Estimates, from a fitted model

Columns: ML-estimated atomic volume Ω [Å³ per atom]; ML-estimated melting temperature [K]
NaNd0.85La0.15H2S2O9 is 12.09 910
Li3Pr1.8La0.2B3O9 is 10.49 1500
B16H28Cl2Pt is 9.89 410
YSb3 is 27.2 1200
LiAg2 is 17.12 910
Ti0.01Mo0.99Se2 is 20.1 1500
CeY13 is 33.2 1500
ReSnSi is 16.60 1600
Sr3AlIn2P5 is 25.1 1500
MoIrPb2O6 is 13.59 1300
K2HInMo3O12 is 15.98 1000
ErGaHo is 25.4 1500
BaClF6 is 15.53 500
Na3HfBi2 is 27.7 1000
MnCu2SnC6S5N6 (P21/c) is 20.7 630
Sr5Li2P4O16 is 12.99 1700